A fitted model's guesses for possibly hypothetical materials (not calculations)

a-La0.49Zr0.4Y0.11O1.7 | ML-r²SCAN (remark: a learned potential made the glass) | static dielectric constant 24
K3RbSrBi2 (P-62m) | ML-r²SCAN, quasi-harmonic to first order | mean linear thermal expansion at 300 K by r2SCAN 30 10⁻⁶/K
Cs3AlGe2O7 (C2/c) | ML-r²SCAN | energy of formation -2.2 eV/atom
MgZn2MoW2S9 (Amm2) | ML-r²SCAN | hole mass 1.3 m_e
Mn-Fe-Sn compound Mn4Fe4Sn7 (I4/mmm) | ML-r²SCAN | energy of formation 0.1 eV/atom
Mn4SiGeO8 (R-3), (11-20)-oriented surface, from the bulk band edges | ML-HSE06 | ionization energy 5.5 eV
GdAlSiRh3 (P6/mmm) | ML-r²SCAN | plasma frequency 4.8 eV
Pm-3m TiRu(110) on top of P6_3mc CdS(10-10) | ML-r²SCAN+rVV10 with HSE06 band edges (remark: this method failed a lab check) | electron barrier 0.1 eV
La3Zn2Sb4 (C2/m), (001) surface | ML-r²SCAN+rVV10 | work function 4.3 eV
ZrTh2O2S3 (I4/mmm) | ML-r²SCAN+rVV10 | energy of formation -2.9 eV/atom
Zn-Sn compound Zn3Sn (Fm-3m), v_Sn× defect, tin-rich environment | ML-r²SCAN | defect formation energy -0.3 eV
CoAlPO6 (P-31c) | ML-HSE06 | estimated band gap 0.6 eV
Rb2Ta2CrSO12 (I-43m) | ML-HSE06 | estimated band gap 3.0 eV
Zr5Ga7 (I4mm), (112) surface | ML-r²SCAN | surface energy 1.6 J/m2
interface of Pb0.5Sr0.5HfO3 with PbHfO3 on a (001) BaSn0.5Ge0.5O3 substrate | an ML model of a dielectric-dependent hybrid with spin–orbit coupling (remark: this method failed a lab check) | hole barrier from the first layer into the second 0.1 eV
Hg4Te3S (P-43m), (111)-oriented surface | ML-r²SCAN+rVV10 | surface energy 0.3 J/m2
gallium chromium terbium selenide GaCrTb3Se8 (Fdd2) | ML-r²SCAN | mean electron mass 2.1 m_e
gadolinium bismuth oxide GdBi3O6 (R-3), (2-1-16)-oriented surface, from the bulk band edges | ML-r²SCAN | ionization energy 4.8 eV
Tl2Sn3Sb2S10 (P2_1/c) | ML-r²SCAN+rVV10 | mean electron mass 0.7 m_e
RuAl(110)/BaF2(111) | ML-r²SCAN+rVV10 (remark: this method failed a lab check) | work of separation 0.6 J/m²
1L GeS/1T-TaS2 interface | ML-r²SCAN+rVV10 with HSE06 band edges (remark: this method failed a lab check) | electron barrier 1.9 eV
K-Cd-Bi compound K4CdBi2 (R-3m), Cd_i diffusion, ion charge: 2, path: the easiest | ML-HSE06 on a learned potential's paths | migration barrier 0.4 eV
BaRh2Ge4S6 (Pbca), N_S defect | ML-DD-RSH-CAM (remark: further charges may be stable) | transition level above valence band (+1/0) 0.1 eV
C2/m Y2Si2O7(110)/I4_1/a BaMoO4(001) | ML-r²SCAN+rVV10 with HSE06 band edges | valence offset (film less substrate) 0.5 eV